(001)-oriented Ba2Mg3O5 surface [P4/nmm], from the bulk band edges; ML-r²SCAN; ionization potential (IP) 2.80 eV
(0001)-oriented ordered Rb0.5K0.5F surface [R-3m], from the bulk band edges; ML-HSE; ionization potential (IP) 6.46 eV